{"compound": "Li4AlFe", "space_group": "No. 12", "method": "ML-r2SCAN", "formation energy [eV atom⁻¹]": 0.06}
{"compound": "Cu2MnSnTe2S2", "space_group": "C2", "method": "ML-r2SCAN", "formation energy [eV atom⁻¹]": -0.42}
{"compound": "Mg2IrAu3Rh4", "space_group": "P-4m2", "method": "ML-r2SCAN", "formation energy [eV atom⁻¹]": -0.19}
{"compound": "MgV3Cu2P6O26", "space_group": "P-1", "method": "ML-r2SCAN", "formation energy [eV atom⁻¹]": -2.23}